formula, symmetry, method, result
C2 Si1 Ti1, "R3m, rhombohedral", ML-r2SCAN, cohesive energy of the solid 6.48 eV atom⁻¹
Ca1 Mn1 P2 V1, "I-4m2, tetragonal", ML-r2SCAN, A_U 1.42
Cs2 Na1 Nb1 Se4, "I-42m, tetragonal", ML-r2SCAN+rVV10, m_e* in the ab plane 1.10 m0
SbGa2O2(PO4), C2/c, ML-r2SCAN shifted to the HSE06 gap, η_max of an ideal 0.5 μm thick solar cell (direct transitions only) 0.0 %